ML estimates (not first-principles results)

formula; symmetry; functional; α (VB spin splitting) [eV Å]
cubic Th3(BO3)4; I-43d; ML-r2SCAN + SOC; 0.0603
Rb2ZrSi2O7; P21/m; ML-r2SCAN + SOC; 0.0000
monoclinic CsSnBrF2; Cm; ML-r2SCAN + SOC; 0.1427
monoclinic CaFrSbTe3; P2_1/m; ML-r2SCAN + SOC; 0.0000
PuSe2I2; Pbam; ML-r2SCAN + SOC; 0.0000
monoclinic C6H6ClO6PCa; P2_1/m; ML-r2SCAN + SOC; 0.0000
cubic Cs2NbSbO6; Fm-3m; ML-r2SCAN + SOC; 0.0000
rhombohedral YTa3O9; R3; ML-r2SCAN + SOC; 0.0593
triclinic Bi4Ti3O12; P-1; ML-r2SCAN + SOC; 0.0000
monoclinic Mg21Al2O24; C2/m; ML-r2SCAN + SOC; 0.0000
orthorhombic Cs4H2Se; Ama2; ML-r2SCAN + SOC; 0.0945
cubic Fr2NaAlF6; Fm-3m; ML-r2SCAN + SOC; 0.0000